ML-r2SCAN meta-GGA gives K8TaNb3W4O24 (P4/mmm) a plasma frequency of 3.46 eV.

ML-r2SCAN meta-GGA predicts that monoclinic RaSr$_{3}$S$_{32}$ (C2) has a bulk modulus of 13.3 GPa.

ML-r2SCAN meta-GGA gives monoclinic AlSiBi$_{2}$Pd$_{4}$ (P2$_{1}$/m) a formation energy from the elements of -0.45 eV/atom.

ML-r2SCAN meta-GGA gives amorphous tantalum silicon oxynitride (Si/(Ta+Si) = 0.43, N/(N+O) = 0.12) (remark: a learned potential made the glass) a predicted bandgap energy with band tails included of 2.99 eV.

ML-r2SCAN meta-GGA gives an amorphous SiO$_{2}$/HfO$_{2}$ stack with an oxide layer whose cations are 75% terbium and 25% lanthanum (remark: a learned potential made the glass; this method failed a lab check; the HfO2 is largely crystalline) a V$_{t}$ shift of -0.477 V.

ML-r²SCAN+rVV10 predicts that F$\bar{4}$3m aluminum arsenide (111)B with a Fm$\bar{3}$m lithium sulfide (111) overlayer, fit 2 (remark: this method failed a lab check) has a work per unit area to separate the interface into two free surfaces of 0.88 J/m².

ML-r²SCAN, without spin-orbit coupling, averaged at 300 K, over all directions predicts that monoclinic ZnCu$_{2}$O$_{3}$ (Cc) has a mean hole effective mass m$_{h}$* of 2.56 mₑ.

ML-HSE06 hybrid DFT gives the triclinic NbAsF$_{10}$ (01$\bar{1}$) surface (P$\bar{1}$) (from the bulk band edges) an E$_{vac}$ − E$_{VBM}$ of 11.90 eV.

ML-r2SCAN meta-GGA gives a dilute Sr impurity in hexagonal V (P6$_{3}$/mmc) a heat of solution with respect to the pure elemental solute of 4.65 eV.

ML-r²SCAN+rVV10 predicts that monoclinic OsCl$_{2}$Ru$_{2}$F$_{10}$ (P2$_{1}$/c) has a shear modulus G of 16.6 GPa.

ML-r2SCAN meta-GGA predicts that rhombohedral Ba$_{2}$Pt$_{6}$BSb (R$\bar{3}$m) has a shear modulus G of 31.6 GPa.

ML-r2SCAN meta-GGA gives amorphous Mg49Si43La8 oxynitride with 12% N (remark: a learned potential made the glass) a form. energy of -2.76 eV/atom.

ML-r2SCAN meta-GGA gives Ti20Bi10Pt3Au2 (Cmm2) a plasma frequency of 1.60 eV.

ML-r2SCAN meta-GGA gives tetragonal Pr$_{2}$GaIO$_{4}$ (I$\bar{4}$) an average electron effective mass of 0.49 mₑ.

ML-r2SCAN meta-GGA gives amorphous zirconia covered by CuMg (remark: a learned potential made the glass) a work of adhesion W$_{ad}$ for rigid separation of 2.00 J/m².

ML-r2SCAN meta-GGA predicts that rhombohedral Pb$_{3}$LaRhO$_{6}$ (R$\bar{3}$c) (remark: without LO-TO splitting) has a top zone-centre optical mode of 566 cm-1.